Estimates from a network trained on simulations for possibly hypothetical materials (not first-principles results).

Within ML-HSE06 hybrid DFT, the (100) surface of CaPbZrTiO6 in P21 (from the bulk band edges) is found to have an ionisation energy of 6.01 eV.
Si0.57B0.3Ti0.07Na0.06O1.76 glass was studied in ML-r2SCAN meta-GGA (remark: a learned potential made the glass), where its ε(0) equals 4.39.
RbCa2Mn22P3O42 in I4/m was studied in ML-r²SCAN+U, where its compression modulus equals 153 GPa.
Within ML-HSE06, on the structure from r²SCAN+rVV10, InMo3Tc3Se8 (indium molybdenum technetium selenide) in R3 is found to have a HSE06 electronic dielectric constant of 15.8.
The (010) surface of Ta3N4 (tantalum nitride) in Cmmm was studied in ML-r2SCAN meta-GGA, where its E_ads(F) from r2SCAN equals -2.18 eV.
a film of tetragonal XeF2(101) on hexagonal WSe2(0001) was studied in ML-r²SCAN+rVV10 (remark: this method failed a lab check), where its work of separation W_sep equals 0.19 J/m^2.
Within ML-r²SCANh, Hf2Zn2Te2S9O3 in R-3c is found to have an estimated bandgap of 2.23 eV.
crystalline NbTaN2 on an amorphous HfO2 substrate was studied in ML-r2SCAN meta-GGA (remark: a learned potential made the glass; this method failed a lab check), where its Φ_m,eff equals 4.49 eV.
Within ML-r²SCAN+rVV10 with HSE06 band edges, a hydrogen interstitial in SrTeS2 in Pm (remark: further charges may be stable) is found to have a transition level ε(1+/0) measured from the VBM of 1.08 eV.
Within ML-r²SCAN+rVV10 with HSE06 band edges, cubic SiGe(110) on a rhombohedral CdCN2(01-12) substrate is found to have an E_v(SiGe) - E_v(CdCN2) of 1.91 eV.
Sr7Bi4Te11Se2 in P2/m was studied in ML-r²SCAN+rVV10, where its Tr(κ_L)/3 of the isotopically pure material at room temperature (BTE, r2SCAN functional) equals 1.45 W m⁻¹ K⁻¹.
Within ML-r²SCAN with HSE06 band edges, La2Ni3 on Si(001) (remark: this method failed a lab check) is found to have an n-type Schottky barrier of 0.31 eV.